Neural-network predictions for known or invented materials (not simulated directly).

* Ca2Rb3SbO6 (C2/m): ML-r2SCAN magnetic moment 0.000 μB/atom